Values estimated by a neural network for materials that may not exist (not calculations).

| Formula | Space group | Theory | Result |
|---|---|---|---|
| K3RbS2 | P-1 | ML-r2SCAN | E_bind of the hole polaron 201 meV |
| monoclinic Y2SiSe | C2/c | ML-r2SCAN | total density of states (TDOS) at EF 0.14 per eV per atom |